Wherever a method is named below, the value is a machine-learned estimate of what it would give, not a calculation or measurement. Some random noise has been added.

Q: What is the ML-estimated HSE06 hybrid DFT interstitial binding energy (relative to the existing neutral cluster and a distant neutral interstitial, positive if bound) for interstitial N added to a vacancy whose nearest neighbours include one Si in diamond-cubic Ge (Fd-3m)? A: 3.8 eV.
We report the ML-estimated r2SCAN+rVV10 impurity-modified work of separation for the interface between Ca (111) and Al-terminated Ti<sub>2</sub>AlC (0001) containing B impurities at 1.0e15 cm⁻² (remark: this method has passed no lab check, and failed one on pairs that react) as about 1.7 J/m2.
In this work, the relaxed separation work for Os (0001) on B-terminated TiB<sub>2</sub> (0001) with 0.44 ML of B between them (remark: not checked against measurements) at the ML-estimated r2SCAN meta-GGA level is 2.7 J/m2.
[ML-estimated r2SCAN meta-GGA] The energy of segregation (dopant at the optimal interface site minus dopant in the semiconductor) for a single Se atom replacing Si at the buried interface of TaGe<sub>2</sub> (CrSi2 type)-covered Si (110) (remark: an idealized interface) is -2.8 eV.
For the energy of segregation (dopant at the optimal interface site minus dopant in the semiconductor) for the N_i defect at the Na/SiGe (100) interface (remark: an idealized interface), the ML-estimated r2SCAN meta-GGA value is -1.5 eV.
In the case of interstitial Mo at the Si (100) face beneath a layer of La<sub>5</sub>Si<sub>3</sub> (remark: an idealized interface), the dopant segregation energy from ML-estimated r2SCAN meta-GGA is -1.9 eV.
For an extra Nb atom between lattice sites at the Sn/Si (100) interface (remark: an idealized interface), the segregation energy (minimum dopant energy over interface sites minus its energy within the semiconductor) at the ML-estimated r2SCAN meta-GGA level of theory is -1.2 eV.
For the complex binding energy for neutral defects (> 0 is attractive) of the Ru_{i}–Sb_{Sc} complex in cubic scandium(III) oxide, ML-estimated HSE06 hybrid DFT yields about 0.9 eV.
In ML-estimated HSE06 hybrid DFT, the pair binding energy (neutral defects, isolated defects minus complex) associated with a B–Ni defect pair (B_{i}–Ni_{i}) in rutile titanium dioxide is -0.4 eV.
ML-estimated HSE06 hybrid DFT predicts the binding energy of the added interstitial for the Ag interstitial attached to a single SnV defect in Si (remark: all defects neutral) to be 3.81 eV.
The relaxed film-substrate work of separation that ML-estimated r2SCAN meta-GGA assigns to the In (101)-on-polar orthorhombic hafnia-type HfO<sub>2</sub> (100) interface carrying O impurities at 5.3e14 cm⁻² (remark: not checked against measurements) is 1.5 J/m2.
Using ML-estimated HSE06 hybrid DFT, we find that the attachment energy (one extra neutral interstitial joining a neutral cluster, positive if bound) for a single Zn interstitial trapped by the vacancy-dopant cluster B2V in germanium is 4.7 eV.
The table lists the ML-estimated r2SCAN+rVV10 relaxed work of separation for the W (110)/LaPO<sub>4</sub> (010) stack with 0.50 ML of O between the layers (remark: this method failed a lab check: a work of adhesion's change between two substrates) as 1.0 J/m2.
We consider a tin–tantalum defect pair (Sn_Ge–Ta_Ge) in zinc-blende SiGe (alloy with ordered site occupancy), for which the ML-estimated HSE06 hybrid DFT complex binding energy for neutral pair from neutral constituents (> 0 is attractive) is 0.6 eV.
In the case of Bi (0001) deposited over 2.29 ML of C on Ti-terminated TiB<sub>2</sub> (0001) (remark: this method has passed no lab check, and failed one on pairs that react), the work of separation after relaxation from ML-estimated r2SCAN+rVV10 is about 0.9 J/m2.
Property: interfacial dopant segregation energy; system: Be substituting for Si at the interface of a-HfO<sub>1.22</sub>N<sub>0.52</sub> on SiGe (100) (remark: an idealized interface; a learned potential made the glass); ML-estimated r2SCAN meta-GGA value: -1.05 eV.
Method: ML-estimated HSE06 hybrid DFT; property: complex binding energy (isolated defects minus complex) for neutral defects; structure: a complex of a substitutional C atom and Pd at an interstitial site in Ge; value: about 0.7 eV.
Method: ML-estimated HSE06 hybrid DFT; property: interstitial binding energy (relative to the existing neutral cluster and a distant neutral interstitial, positive if bound); structure: an interstitial O atom added to a vacancy with two Mg on neighbouring lattice sites in α-germanium; value: 2.85 eV.
